Values estimated by a neural network (not calculations):

Calculations on a-Sb16Ge5Se79 with an ML model of a learned potential yield a mass density of 4.61 g/cm3.

Calculations on a (112) slab of tetragonal RbMnZnAs2 in I-4m2, #119 with ML-r²SCAN yield an E_ads of CO (r2SCAN) of -0.55 eV.

Calculations on orthorhombic BaSrAuGeMg2 in Fmmm, #69 with ML-r²SCAN yield an estimated band-gap energy of 0.00 eV.

Calculations on monoclinic K6Rb4Ge5F30 in Pm, #6 with ML-r²SCAN yield an effective mass of electrons of 0.72 m0.

Calculations on HfYGa in P63/mmc with ML-r²SCAN yield an E_f of -0.38 eV per atom.

Calculations on the (001) surface of Mg2Zr2NbRh9Au4 in P4/mmm with ML-RPBE yield an adsorption energy of atomic hydrogen at the GGA-RPBE level of -0.08 eV.

With ML-r²SCAN, we obtain for a (201) slab of orthorhombic CuSrO2 in Cmme, #67 (from the bulk band edges) an E_vac − E_VBM of 3.97 eV.

Calculations on an O0.5Ti0.5N1.17/4H-SiC gate stack with ML-r2SCAN with hybrid band edges (remark: a learned potential made the glass; this method failed a lab check) yield a ΔEc (O0.5Ti0.5N1.17 relative to 4H-SiC) of -0.66 eV.

With ML-HSE06, on the structure from r2SCAN, we obtain for lanthanum stannate pyrochlore a HSE06 electronic dielectric constant of 4.00.

With ML-r2SCAN+rVV10 with HSE06 band edges, we obtain for hexagonal WC(10-10) deposited on tetragonal CsN3(112) (remark: this method failed a lab check) a Schottky barrier to the conduction band of 3.64 eV.

Calculations on tetragonal Ba4OF6 in P4_2/nmc, #137 with ML-r²SCAN (remark: without LO-TO splitting) yield a highest Γ-point phonon frequency of 374 cm⁻¹.

With ML-r²SCAN, we obtain for hexagonal La2AgPO2 in P6_3/mmc, #194 an E_f of -2.47 eV per atom.

Calculations on trigonal tungsten sulfoselenide in P-3m1, #164 (calculated at 300 K) with ML-r2SCAN+rVV10 yield a lattice thermal conductivity without isotope scattering of 75 W/(m·K).

With ML-r2SCAN+rVV10 with HSE06 band edges, we obtain for tetragonal TeO2(101) grown on zircon-type ZrSiO4(100) a valence band lineup (TeO2 measured from ZrSiO4) of 1.13 eV.

With ML-r2SCAN+rVV10, we obtain for trigonal Mg3Al6In3Sb11 in P3, #143 a hole mass of 0.46 m0.

With ML-r2SCAN+rVV10, we obtain for a (0001) slab of hexagonal ThAg2 in P6/mmm, #191 a WF of 3.78 eV.

With ML-r2SCAN+rVV10, we obtain for amorphous Nb51Bi31C18 oxide (remark: a learned potential made the glass) an elastic modulus of 56 GPa.

With ML-r²SCAN, we obtain for Ag3Zn on amorphous ZrO2 (remark: a learned potential made the glass) an unrelaxed interfacial separation energy per unit area of 0.68 J m⁻².

Calculations on Si(001) with an InBi overlayer, with Ti segregation with ML-r²SCAN yield an energy per unit interface area of 0.58 J m⁻².

With ML-r²SCAN, we obtain for tetragonal Y3In4Sn2Pt3 in P4mm, #99 an E_f of -0.83 eV per atom.

Calculations on LuSi on AlN(0001) with ML-r2SCAN with HSE06 band edges (remark: this method failed a lab check) yield a Schottky barrier to the conduction band of 2.17 eV.

Calculations on hexagonal ZrCuIn in P6_3/mmc, #194 with ML-r²SCAN yield an E_f of -0.27 eV per atom.

Calculations on a-Ge12Se88 with ML-r2SCAN+rVV10 (remark: a learned potential made the glass) yield a mass density of 4.18 g/cm3.

With ML-r²SCAN, we obtain for cubic Ni2MnZn in Fm-3m, #225 a plasma frequency of 6.44 eV.

With ML-HSE, we obtain for a (121) slab of orthorhombic ZnScCrS4 in Imma, #74 (from the bulk band edges) an E_vac − E_VBM of 6.58 eV.

Calculations on a (112) slab of tetragonal yttrium disilicide in I4_1/amd, #141 with ML-GGA-PBEsol yield a γ_surf of 0.75 J m⁻².

Calculations on a CoSi2(111) contact to monolayer SnSe with ML-r2SCAN+rVV10 yield an unrelaxed separation energy per unit area of 0.94 J m⁻².

Calculations on orthorhombic CaPtGa2Al in Imm2, #44 with ML-r²SCAN yield a plasma frequency of 5.70 eV.

Calculations on a pair of Ga_Au and Au_Ga antisite defects in rhombohedral Ba2Au12Ga5 in R-3m, #166 (charge: 0) with ML-r²SCAN yield a site-exchange energy for two neighboring atoms of 0.16 eV.

With ML-r2SCAN+rVV10, we obtain for triclinic TlSb2I3 in P-1, #2 an E_f of -0.37 eV per atom.

With an ML model of a learned potential, we obtain for amorphous 89.5SiO2-6.1Sc2O3-4.4Ga2O3 (mol%) a mass density of 2.39 g/cm3.

With ML-r²SCAN, we obtain for the (100) surface of LaY3Pt3Ag in Pmm2 a WF of 3.23 eV.